Predictions of a model fitted to DFT.

Calculations on CoO6Sr2Ta (P21/c) with ML-r2SCAN+U and HSE06 yield a static ε_r of 21.0.

Calculations on the ZnSe(001)/ZrAg interface with ML-r2SCAN with HSE06 band edges (remark: this method failed a lab check) yield a Φ_Bn of 0.76 eV.

With ML-r2SCAN, we obtain for Mg and Ni on each other's sites in MgNi (Pm-3m) (charge: 0) an antisite pair formation energy (nearby sites) of 1.52 eV.

Calculations on an actinium self-interstitial in Ac2O7Si2 (P21/c) with ML-HSE06 (remark: further charges may be stable) yield a donor level (+1/0) above E_v of 5.77 eV.

Calculations on a crystalline Y3Mg/a-Al2O3 stack with ML-r2SCAN (remark: a learned potential made the glass) yield a rigid work of separation of 3.97 J m-2.

Calculations on a BaPdS2(010)/tetragonal BaTiO3(210) junction with ML-r2SCAN+rVV10 with HSE06 band edges yield a valence-band offset (film minus the substrate) of 1.56 eV.

With ML-HSE06, we obtain for amorphous Si0.64La0.36O1.279N0.361 (remark: a learned potential made the glass) a predicted bandgap energy with band tails included of 4.56 eV.

With ML-r2SCAN with HSE06 band edges, we obtain for a lithium-on-uranium antisite in Cs2Li2Se4U (C2/m) (in the growth that favours it most) (remark: further charges may be stable) a formation energy for E_F in the middle of the band gap of 1.25 eV.

Calculations on C20H28Br2N8 (P-1) with ML-r2SCAN yield a static ε_r of 4.10.

With ML-r2SCAN+rVV10, we obtain for a two-layer CoSe slab (remark: this method failed a lab check) a separation energy per unit area of 0.380 J m-2.

With ML-HSE06, we obtain for substitutional iodine on the selenium site in Bi2Se3 (R-3m) (remark: further charges may be stable) a donor level (+1/0) above E_v of 0.83 eV.

Calculations on the Pb(111)/ZrSi2(001) interface with ML-r2SCAN+rVV10 (remark: this method failed a lab check) yield an interface separation energy of 1.20 J m-2.